Within ML-r2SCAN, La4O4S3 (Amm2) is found to have a static εr of 17.7. Ra1 Te1 (No. 221) was studied in ML-r2SCAN and r2SCAN+rVV10, where its static εr equals 18.2. Within ML-r2SCAN+U and HSE06, Mg4 Ni1 O5 (No. 12) is found to have a static εr of 10.0. Within ML-r2SCAN, Ca7 Mg1 O16 Zn8 (No. 1) is found to have a static εr of 12.0.